Q: What does ML-r²SCAN give for an intermetallic Hf₄Zn₂In₅(111) slab (P2/m)?
A: The E_vac − E_F is 4.26 eV.

Task: estimate the ML-r²SCAN result for a Ca₅Ge₃H(101) slab (I4/mcm).
Answer: E_vac − E_F 2.88 eV

Task: estimate the ML-r²SCAN result for the (103) surface of PdPb3 (I4/mmm).
Answer: E_vac − E_F 3.91 eV

Q: What does ML-r²SCAN give for an intermetallic InZrRh₄(100) slab (F4̄3m)?
A: The E_vac − E_F is 4.32 eV.

Task: estimate the ML-r²SCAN result for the (11-20) surface of Sr2NiSn3 (P63/mmc).
Answer: E_vac − E_F 3.56 eV

Q: What does ML-PBEsol give for the (101) surface of HfReC2 (Pnma)?
A: The E_vac − E_F is 3.44 eV.

Task: estimate the ML-r²SCAN result for the (110) surface of PrZnMg2 (Cmcm).
Answer: E_vac − E_F 3.01 eV

Task: estimate the ML-r²SCAN result for the (131) surface of La6Ge5Te (C2/m).
Answer: E_vac − E_F 3.42 eV

Q: What does ML-r²SCAN give for an intermetallic LaAcZn₂(102) slab (P4/nmm)?
A: The E_vac − E_F is 3.02 eV.

Q: What does ML-r²SCAN give for an AgCTi₃(130) slab (Cmcm)?
A: The E_vac − E_F is 4.02 eV.

Q: What does ML-r²SCAN give for an intermetallic LaMg₄Ni(001) slab (Pmma)?
A: The E_vac − E_F is 3.01 eV.

Q: What does ML-r2SCAN+rVV10 give for the (202̄1) face of Mg₃Ti₄N₄ (magnesium titanium nitride) (P3̄m1)?
A: The E_vac − E_F is 3.40 eV.